Surrogate-model predictions (not calculations).

ML-r2SCAN+rVV10 run on Li5Sn2Bi in I4/mmm finished: bulk elastic modulus = 35 GPa
ML-r2SCAN+rVV10 run on C2/m CuAl(10-1) on F-43m BAs(111)A, fit 3 (remark: this method failed a lab check) finished: interface separation energy = 2.4 J/m2